formula; symmetry; system; functional; remark; result
cubic Co2IrAs; F-43m; -; ML-r2SCAN meta-GGA; -; plasma energy ħω_p 4.2 eV
Cd(0001) deposited on BAs(110); -; -; ML-r2SCAN+rVV10; this method failed a lab check; interface separation energy 0.9 J/m2
Cr(110) on Mg2SiO4(100) (olivine structure); -; -; ML-r2SCAN+rVV10; this method failed a lab check; interface separation energy 1.2 J/m2
WSe2 monolayer on a NbS2 electrode; -; -; ML-r2SCAN+rVV10; -; unrelaxed W_sep 0.4 J/m2
rhombohedral bismuth; R-3m; tin dissolved at low concentration; ML-r2SCAN+rVV10; -; solution energy referenced to the solute's elemental chemical potential 0.2 eV
amorphous S84Al16 oxynitride with 35% N; -; -; an ML model of a learned potential; -; mass density ρ_m 3.1 g/cm^3
Sc3Si5/BAs(001) interface; -; -; ML-r2SCAN meta-GGA; -; interfacial energy 0.4 J/m2
monoclinic C11H14ClN3O; P2_1; -; ML-HSE06 hybrid DFT; -; predicted band gap 4.3 eV
rhombohedral magnesium metatitanate; R-3c; (01-12)-oriented surface, from the bulk band edges; ML-r2SCAN meta-GGA; -; VBM depth below vacuum 6.6 eV
NiAl(110) deposited on Al-terminated Ti2AlN(0001); -; -; ML-r2SCAN+rVV10; this method failed a lab check; interface separation energy 3.0 J/m2
tetragonal La5Mg2Zn2In; P4/mmm; interchange of one Mg atom and one In atom, charge: 0; ML-r2SCAN meta-GGA; -; total energy change on exchanging the positions of two nearby atoms -0.1 eV
melt-quenched amorphous Sn23.1W5.9Zn3.6O67.4; -; -; ML-r2SCAN+rVV10; a learned potential made the glass; material density 6.5 g/cm^3